KPSb₂Zn₄ (P4/mmm)
functional: ML-HSE06
estimated band gap: 0.12 eV

ordered Li₃TaTe₀.₅Se₃.₅(010) slab (Cmcm)
functional: ML-r2SCAN+rVV10
ionization potential (IP): 5.68 eV